Surrogate-model predictions (not first-principles results):

With ML-DFT-r2SCAN, we obtain for BeCo3N4 (space group I-42m, tetragonal) a bulk elastic modulus of 186 GPa.
With ML-DFT-HSE06, we obtain for Cs2TlSbBr6 (space group Fm-3m, cubic) an estimated bandgap of 1.3 eV.
With ML-DFT-HSE06, we obtain for Cs3Nb2Cl9 (space group P6_3/mmc, hexagonal) an electronic contribution to the dielectric constant of 3.4.
Calculations on Cd6GeO8 (space group Cmmm, orthorhombic) with ML-DFT-HSE06 yield an estimated bandgap of 1.2 eV.
Calculations on AgCNH2S2 (110) (space group I-42d, tetragonal) with ML-DFT-r2SCAN yield a VBM depth below vacuum of 5.6 eV.
With ML-r2SCAN+rVV10, we obtain for a-In0.67Zn0.16Ga0.13Sn0.04O1.44 (remark: a learned potential made the glass) a ΔE_form of -1.8 eV per atom.
Calculations on MgCIr (101) (space group Imma, orthorhombic) with ML-RPBE yield a DFT (RPBE) adsorption energy for S* of -1.5 eV.
Calculations on Zr2Co12Ge7 (space group C2/m) with ML-DFT-r2SCAN yield a bulk elastic modulus of 169 GPa.
With ML-r2SCAN with hybrid band edges, we obtain for a-Er0.6Ta0.4O1.38N0.35 on a GaN substrate (remark: a learned potential made the glass; this method failed a lab check; 4f levels left out) a conduction band discontinuity (insulator minus the semiconductor) of 1.2 eV.
Calculations on Ca3Co on amorphous HfSiO4 with ML-DFT-r2SCAN (remark: a learned potential made the glass; this method failed a lab check) yield a Φm,eff of 3.7 eV.
Calculations on Ca2Fe2Se5 (space group Ima2, orthorhombic) with ML-DFT-r2SCAN yield a shear modulus G of 18 GPa.
With ML-r2SCAN+rVV10, we obtain for C20H17GeN (space group Cm, monoclinic) a conduction-band effective mass of 5 m0.
Calculations on Ti2Fe10CoPt3 (space group Fm-3m, cubic) with ML-DFT-r2SCAN yield an estimated bandgap of 0.0 eV.
Calculations on Ba6Ca4V6O25 (space group P-3, trigonal) with ML-DFT-r2SCAN yield a conduction-band effective mass of 14 m0.
With ML-DFT-r2SCAN, we obtain for a neutral missing N atom in Rb3Y4In8C3N9 (space group P-62m, hexagonal) (N-rich) a ΔEf of 1.3 eV.
With ML-r2SCAN with HSE06 band edges, we obtain for a HfRu/GaAs (110) Schottky contact (remark: this method failed a lab check) an n-type SBH of 0.5 eV.
Calculations on the interface of β-AlIn0.25Ga0.75O3 with β-Al1.25In0.25Ga0.5O3, strained to β-Al0.5Ga1.5O3 (−201) with an ML model of a dielectric-dependent hybrid + SOC (remark: this method failed a lab check) yield a conduction band lineup (second layer measured from the first layer) of 0.1 eV.
Calculations on a-Hf0.53Si0.2Ti0.17Zr0.1O2 with ML-DFT-r2SCAN (remark: a learned potential made the glass) yield a dielectric constant κ (static) of 16.
With ML-HSE06 + SOC, we obtain for the interface of InAs with Hg0.25Zn0.5Cd0.25Te, strained to GaSb (110) (remark: this method failed a lab check) a conduction band lineup (second layer measured from the first layer) of 1.1 eV.
Calculations on NiTi3(BO3)4 (space group C2, monoclinic) with ML-r2SCAN+U yield a hole effective mass of 17 m0.
With ML-DFT-r2SCAN, we obtain for Cd2ZnS3 (space group Cmc2_1, orthorhombic) a κL (avg., isotopically pure, 300 K, r2SCAN-BTE) of 9 W m-1 K-1.
With ML-r2SCAN+U+rVV10, we obtain for the (001) surface of VO2 (space group Pbca) a VBM depth below vacuum of 6.3 eV.
With ML-HSE06 + SOC, we obtain for the interface of SiGe (Ge fraction 0.90625) with SiGe (Ge fraction 0.6875), strained to Ge (001) (remark: this method failed a lab check) a conduction band lineup (second layer measured from the first layer) of -0.2 eV.
Calculations on B and Ti on each other's sites in TiB (space group Pm-3m) (charge: 0) with ML-DFT-r2SCAN yield a defect formation energy E_form of a closely spaced antisite pair of 8.3 eV.